Estimates from a network trained on simulations (not first-principles results).

Crystal  Space group  System  Theory  Remark  Result
Hf3SiO8  I-42m  Ce on Hf's site, in the growth that favours it most  ML-r²SCAN with HSE06 band edges  further charges may be stable  formation energy ΔEf with the Fermi level at the center of the bandgap 0.6 eV
CaY2ThO6  R3  Th vacancy, in the growth that favours it most  ML-r²SCAN with HSE06 band edges  further charges may be stable  formation energy ΔEf with the Fermi level at the center of the bandgap 2.3 eV
thortveitite-type Lu₂Si₂O₇  -  sodium substitutional on lutetium, at the defect's most favorable μ limit  ML-r²SCAN with HSE06 band edges  further charges may be stable  formation energy ΔEf with the Fermi level at the center of the bandgap 0.5 eV
CaIn₂Se₄  Fddd  antisite indium on the selenium sublattice, at the defect's most favorable μ limit  ML-r²SCAN+rVV10 with HSE06 band edges  further charges may be stable  formation energy ΔEf with the Fermi level at the center of the bandgap 1.8 eV
MgZn3Se4  P-43m  Li on Zn's site, in the growth that favours it most  ML-r²SCAN with HSE06 band edges  further charges may be stable  formation energy ΔEf with the Fermi level at the center of the bandgap 0.1 eV
ordered Hg₀.₂₅Zn₀.₇₅Se  Pmn2₁  carbon substitutional on selenium  an ML model of the study of a defect (r²SCAN+rVV10, against HSE06's band edges)  further charges may be stable  defect formation energy for a midgap Fermi level, minimized over the allowed atomic chemical potentials 4.7 eV
Be5Te3Se2  I-4m2  N on Te's site, in the growth that favours it most  ML-r²SCAN with HSE06 band edges  further charges may be stable  formation energy ΔEf with the Fermi level at the center of the bandgap 1.4 eV
Mg₂C₃  C2/m  hafnium substitutional on carbon, at the defect's most favorable μ limit  ML-r²SCAN with HSE06 band edges  further charges may be stable  formation energy ΔEf with the Fermi level at the center of the bandgap 5.4 eV
In₂Ge₃O₉  P6₃/m  magnesium substitutional on indium, at the defect's most favorable μ limit  ML-r²SCAN with HSE06 band edges  further charges may be stable  formation energy ΔEf with the Fermi level at the center of the bandgap 1.3 eV
CdBeSe₂  Pna2₁  lithium substitutional on cadmium, at the defect's most favorable μ limit  ML-r²SCAN with HSE06 band edges  further charges may be stable  formation energy ΔEf with the Fermi level at the center of the bandgap -0.2 eV
GeS2  P-3m1  Al on Ge's site, in the growth that favours it most  ML-r²SCAN+rVV10 with HSE06 band edges  further charges may be stable  formation energy ΔEf with the Fermi level at the center of the bandgap 0.5 eV
Rb₂AgNbS₄  Fddd  antisite rubidium on the silver sublattice, at the defect's most favorable μ limit  ML-r²SCAN+rVV10 with HSE06 band edges  further charges may be stable  formation energy ΔEf with the Fermi level at the center of the bandgap 1.8 eV
KAg2BO3  Pmmn  Ag vacancy, in the growth that favours it most  ML-r²SCAN with HSE06 band edges  further charges may be stable  formation energy ΔEf with the Fermi level at the center of the bandgap 0.5 eV
YBi3O6  Cmc21  O vacancy, in the growth that favours it most  ML-r²SCAN with HSE06 band edges  further charges may be stable  formation energy ΔEf with the Fermi level at the center of the bandgap 0.3 eV
CaGa₂O₄  Pna2₁  magnesium substitutional on gallium, at the defect's most favorable μ limit  ML-r²SCAN with HSE06 band edges  further charges may be stable  formation energy ΔEf with the Fermi level at the center of the bandgap 1.3 eV
Ga₂S₃  Pnma  antisite gallium on the sulfur sublattice, at the defect's most favorable μ limit  ML-r²SCAN+rVV10 with HSE06 band edges  further charges may be stable  formation energy ΔEf with the Fermi level at the center of the bandgap 2.1 eV
La₃IrO₆  P2₁/c  lanthanum self-interstitial, at the defect's most favorable μ limit  ML-r²SCAN with HSE06 band edges  further charges may be stable  formation energy ΔEf with the Fermi level at the center of the bandgap 5.7 eV
Al2O3  Cmc21  Pt on Al's site, in the growth that favours it most  ML-r²SCAN with HSE06 band edges  further charges may be stable  formation energy ΔEf with the Fermi level at the center of the bandgap 3.4 eV
CsK₂Hf₂TlS₆  Cm  fluorine substitutional on sulfur, at the defect's most favorable μ limit  ML-r²SCAN+rVV10 with HSE06 band edges  further charges may be stable  formation energy ΔEf with the Fermi level at the center of the bandgap 0.4 eV
Ba3MgSb2O9  P63/mmc  Gd on Ba's site, in the growth that favours it most  ML-r²SCAN with HSE06 band edges  further charges may be stable  formation energy ΔEf with the Fermi level at the center of the bandgap 0.9 eV
CaSnO3  R-3  Er on Sn's site, in the growth that favours it most  ML-r²SCAN with HSE06 band edges  further charges may be stable  formation energy ΔEf with the Fermi level at the center of the bandgap 1.1 eV
K3Sc3Ti2Cu2S11  R-3m  S vacancy, in the growth that favours it most  ML-r²SCAN+rVV10 with HSE06 band edges  further charges may be stable  formation energy ΔEf with the Fermi level at the center of the bandgap 1.0 eV
LiAlGe₂P₄  R3̄  silicon substitutional on lithium  an ML model of the study of a defect (r²SCAN, against HSE06's band edges)  further charges may be stable  defect formation energy for a midgap Fermi level, minimized over the allowed atomic chemical potentials 1.5 eV
ordered MgTe₀.₅S₀.₅  I4̄2d  magnesium self-interstitial, at the defect's most favorable μ limit  ML-r²SCAN+rVV10 with HSE06 band edges  further charges may be stable  formation energy ΔEf with the Fermi level at the center of the bandgap 0.6 eV